Approximate values from a learned model

formula & symmetry & system & functional & remark & result \\
\hline
Fr9Te12Ir4S2 & Cmcm & - & ML-r²SCAN+rVV10 & - & ħω_p 0.86 eV \\
(NF$_3$)$_2$·HF & C2 & - & ML-r²SCAN+rVV10 & - & effective mass of electrons 1.50 m₀ \\
LiCoNpO6 & R3m & - & ML-hybrid DFT (HSE06) & - & estimated electronic band gap 2.16 eV \\
Ca$_{24}$Mg$_5$Zn$_{15}$Cu$_3$C & P-4m2 & - & ML-DFT (r2SCAN) & - & estimated electronic band gap 0.00 eV \\
TaIr$_3$/SiGe(110) & - & - & ML-DFT (r2SCAN) & - & interface energy E$_{int}$ 0.58 J/m^2 \\
amorphous Ga$_{0.09}$Ge$_{0.22}$As$_{0.35}$Te$_{0.27}$Se$_{0.07}$ & - & - & an ML model of a learned potential & - & mass density 5.02 g/cc \\
cubic RbF(100)/tetragonal BaCu$_2$O$_2$(112) & - & - & ML-r²SCAN+rVV10 with HSE06 band edges & - & valence band offset (RbF relative to BaCu$_2$O$_2$) -4.06 eV \\
Ba$_2$Ti$_{11}$O$_{24}$ & P1 & - & ML-DFT (r2SCAN) & - & estimated electronic band gap 3.12 eV \\
CaZr$_4$(AsO$_4$)$_6$ & R-3 & substitutional C on the As site ($\mathrm{C_{As}}$) & ML-hybrid DFT (HSE06) & further charges may be stable & (0/-) CTL above the VBM 1.49 eV \\
Ca$_4$Ta$_2$O$_9$ & P2$_1$/c & substitutional Fe on the Ta site ($\mathrm{Fe_{Ta}}$) & ML-r²SCAN with HSE06 band edges & further charges may be stable & (0/-) CTL above the VBM 1.87 eV \\
La$_5$Cu$_2$Zn & I4/mcm & - & ML-DFT (r2SCAN) & - & ħω_p 2.31 eV \\
Y$_7$Ho$_{21}$Ag$_4$S$_{20}$ & R3m & - & ML-HSE06+D3 & 4f levels left out & estimated electronic band gap 0.00 eV \\
La2Zr2O7 & Cmc21 & - & ML-hybrid DFT (HSE06) & - & high-frequency dielectric constant ε$_∞$ 4.15 \\
Ir$_2$Si/Ge(111) & - & - & ML-r²SCAN with HSE06 band edges & this method failed a lab check & n-type Schottky barrier height 0.71 eV \\
amorphous La$_{0.54}$Ta$_{0.33}$Al$_{0.13}$O$_{1.83}$ & - & - & ML-r²SCAN+rVV10 & a learned potential made the glass & mass density 6.70 g/cc \\
cubic LaSn$_3$(110)/rhombohedral Al$_2$O$_3$(0001) interface & - & - & ML-r²SCAN+rVV10 with HSE06 band edges & this method failed a lab check & n-type Schottky barrier height 3.77 eV \\